Estimated by a model fitted to DFT

| formula | symmetry | case | functional | result |
|---|---|---|---|---|
| Ga2O3 | - | interstitial Ni atoms [0], β-phase | estimated r2SCAN | hopping barrier for long-range diffusion 0.36 eV |
| ZrO2 | P42/nmc | sulfur migration by the interstitial mechanism, tetragonal, charge 0 | ML-estimated HSE06 | hopping barrier for long-range diffusion 0.94 eV |
| wurtzite GaN | - | Te interstitial in the +2 charge state | estimated r2SCAN | migration barrier 1.32 eV |
| diamond | - | nearest-neighbour pair of O at an interstitial site and the Al-on-C substitution | ML-estimated HSE06 | complex binding energy, Al_C(+1) + O_i(0) → Al_C–O_i(+1) 3.23 eV |